Rough figures, taken from calculations and perturbed at random.

Result for zinc sitting on aluminum or gallium sites where the Al0.25Ga0.75As layer meets the underlying GaAs(001) (incorporated dose: 0.78x10^14 at/cm2), approximate r2SCAN meta-GGA level, segregation energy from bulk GaAs: about -0.02 eV.
In the case of tin occupying germanium or silicon sites at the interface of silicon grown on (001)-oriented Si0.75Ge0.25 (incorporated dose: 0.41x10^14 at/cm2) (remark: the alloy is an ordered stand-in), the interfacial segregation energy (Si bulk reference) from approximate r2SCAN meta-GGA is 0.0 eV.
What does approximate r²SCAN+rVV10 give for the work of separation per unit area of LiO(10-10) [P63/mmc] with a Ge(110) [Fd-3m] overlayer? 0.2 J m⁻².
The approximate r2SCAN meta-GGA value of the segregation energy from bulk GaAs for Be in place of Ga or In at the interface of In0.5Ga0.5P on GaAs(001) (1.56×10¹⁴ per cm²) is -0.05 eV.
The table lists the approximate HSE06 (Ansatz, unrelaxed, k points: 2) E_seg relative to the bulk for the P-on-Ge substitutional defect with 5 Ti and 2 Ge neighbours in the amorphous Ti0.50(Si,Ge)0.50 overlayer on Si0.5Ge0.5 (contact sample 3, site 3) as about -1.44 eV.
The valence band discontinuity ΔE_v (positive if higher in AlAs0.125Sb0.875) that approximate HSE06 + SOC assigns to AlAs0.125Sb0.875/Al0.0625Ga0.9375Sb on a (001) GaSb substrate is about -0.4 eV.
Using approximate r2SCAN meta-GGA, we find that the relative energy when substituting for Si in the bulk-like region of Si (main interface site = 0) for Be in place of Ge or Si at the interface of Ge on Si(110) (1.59×10¹⁴ per cm²) is 1.17 eV.
The Φ_Bn shift for substitutional P on Ge site 4 in atomic layer 3, with 4 Si as nearest neighbours, at an amorphous Ti0.50(Si,Ge)0.50 contact to Si0.5Ge0.5 (sample 2), according to approximate HSE06 + SOC, is about -0.1 eV.
Question: For the Ge/Si(001) heterojunction with S on an interfacial Ge or Si site (incorporated dose: 1.69x10^14 at/cm2), what is the interfacial segregation energy (Si bulk reference) in approximate HSE06 hybrid DFT? Answer: 0.0 eV.
For reference, the approximate r2SCAN meta-GGA upper bound on the 3D migration barrier for migration of the helium interstitial in rutile tin dioxide (P42/mnm, no. 136, charge state 0) is about 1.6 eV.
Within the approximate r²SCAN+rVV10 with HSE06 band edges approximation, the conduction band discontinuity ΔE_c (positive if higher in InOF) for InOF(100) [Fddd] on a SiGe(110) [F-43m] substrate takes the value about -1.89 eV.
Approximate r2SCAN meta-GGA predicts the barrier to migration along the (0 0 1) plane for Ca migration by the interstitial mechanism in WS2 (P63/mmc, bulk 2H, charge +2) (remark: r2SCAN's barrier changed by -0.29 eV from the smaller supercell to the larger, so it may not be converged in the cell's size) to be 1.80 eV.
Approximate r2SCAN meta-GGA puts the segregation energy from bulk GaAs for Mg in place of Ga or In at the interface of In0.25Ga0.75As on GaAs(001) (1.56×10¹⁴ per cm²) at about -0.2 eV.
In approximate HSE06 hybrid DFT, the binding energy E_b for neutral defects (> 0 is attractive) associated with the N_O–V_Cu center in cuprite (cuprous oxide) (remark: the host may rearrange around v_Cu(0)) is -0.06 eV.
Estimated conduction band discontinuity ΔE_c (positive if higher in GaAs) for GaP0.75Sb0.25/GaAs on GaAs(001) (approximate HSE06 + SOC): -0.17 eV.
